# ML estimates

With ML-r²SCAN+rVV10 with HSE06 band edges, we obtain for P42/mnm RuO2(110) on R3m InSe(0001) (remark: this method failed a lab check) an electron barrier of 0.69 eV. With ML-r²SCAN+rVV10 with HSE06 band edges, we obtain for the cubic ScAl3(110)/cubic Si(100) contact (remark: this method failed a lab check) an electron barrier of 0.49 eV. Calculations on Pm-3m TiRu(100) on P-3m1 CaCd2P2(10-11), fit 3 with ML-r²SCAN+rVV10 with HSE06 band edges (remark: this method failed a lab check) yield an electron barrier of 0.50 eV. With ML-r²SCAN+rVV10 with HSE06 band edges, we obtain for the tetragonal Ba2Nb5O9(001)/cubic NaBr(110) contact (remark: this method failed a lab check) an electron barrier of 1.76 eV. Calculations on the cubic PdCu3(110)/pyrochlore Ca2Ta2O7(110) contact with ML-r²SCAN+rVV10 with HSE06 band edges (remark: this method failed a lab check) yield an electron barrier of 1.44 eV. With ML-r²SCAN+rVV10 with HSE06 band edges, we obtain for the cubic LaTe(100)/hexagonal Sc2O2S(0001) contact (remark: this method failed a lab check) an electron barrier of 0.24 eV. Calculations on the WC-type MoP(10-11)/proustite Ag3AsS3(11-20) contact with ML-r²SCAN+rVV10 with HSE06 band edges (remark: this method failed a lab check) yield an electron barrier of 1.19 eV. Calculations on the orthorhombic ZrPtGe(100)/orthorhombic antiperovskite Sr3SiO(100) contact with ML-r²SCAN+rVV10 with HSE06 band edges (remark: this method failed a lab check) yield an electron barrier of 0.55 eV. With ML-r²SCAN+rVV10 with HSE06 band edges, we obtain for the bcc Nb(110)/antifluorite Na2Te(110) contact, fit 2 (remark: this method failed a lab check) an electron barrier of 0.19 eV. Calculations on P6422 TaSi2(0001) on P4/ncc Sr3SiO5(110) with ML-r²SCAN+rVV10 with HSE06 band edges (remark: this method failed a lab check) yield an electron barrier of 2.67 eV. Calculations on the CsCl-type LiTl(100)/cubic ErAuSn(110) contact with ML-r²SCAN+rVV10 with HSE06 band edges (remark: this method failed a lab check; 4f levels left out) yield an electron barrier of 0.14 eV. Calculations on the rock-salt LaBi(100)/orthorhombic AlInN2(010) [wurtzite (10-10)] contact with ML-r²SCAN+rVV10 with HSE06 band edges (remark: this method failed a lab check) yield an electron barrier of 0.71 eV. With ML-r²SCAN+rVV10 with HSE06 band edges, we obtain for the TiSi2(111) (Fddd)/cubic La2Hf2O7(110) contact (remark: this method failed a lab check) an electron barrier of 2.12 eV. With ML-r²SCAN+rVV10 with HSE06 band edges, we obtain for the L21 Co2FeAl(111)/cubic GeTe(100) contact (remark: this method failed a lab check) an electron barrier of 0.29 eV. Calculations on the hexagonal MnSb(10-10)/tetragonal InGaP2(112) [zincblende (110)] contact with ML-r²SCAN+rVV10 with HSE06 band edges (remark: this method failed a lab check) yield an electron barrier of 0.89 eV. Calculations on Fm-3m Pt(111) on P212121 BaSiO3(001) with ML-r²SCAN+rVV10 with HSE06 band edges (remark: this method failed a lab check) yield an electron barrier of 3.35 eV. Calculations on the cubic TiW(100) [bcc (100)]/SnSe(100) (Pnma) contact with ML-r²SCAN+rVV10 with HSE06 band edges (remark: this method failed a lab check) yield an electron barrier of 0.06 eV. Calculations on Immm Nb3B4(001) on P4/nmm SrTiN2(001) with ML-r²SCAN+rVV10 with HSE06 band edges (remark: this method failed a lab check) yield an electron barrier of -0.13 eV. With ML-r²SCAN+rVV10 with HSE06 band edges, we obtain for Fm-3m Fe3Si(111) on R-3m RbNdO2(0001) (remark: this method failed a lab check; 4f levels left out) an electron barrier of 4.18 eV. With ML-r²SCAN+rVV10 with HSE06 band edges, we obtain for Fm-3m ThN(100) on Fd-3m ZnAl2O4(100), fit 3 (remark: this method failed a lab check) an electron barrier of 1.65 eV. With ML-r²SCAN+rVV10 with HSE06 band edges, we obtain for Fm-3m Au(111) on P42/mnm SnO2(100) (remark: this method failed a lab check) an electron barrier of -0.22 eV. Calculations on the orthorhombic CuTe(001)/monoclinic MgGeO3(110) contact with ML-r²SCAN+rVV10 with HSE06 band edges (remark: this method failed a lab check) yield an electron barrier of 1.29 eV. With ML-r²SCAN+rVV10 with HSE06 band edges, we obtain for I4/mmm La2BiO2(101) on Fm-3m NaCl(110) (remark: this method failed a lab check) an electron barrier of 1.48 eV. With ML-r²SCAN+rVV10 with HSE06 band edges, we obtain for Cmcm TiSi2(010) on F-43m InP(100) (remark: this method failed a lab check) an electron barrier of 0.52 eV.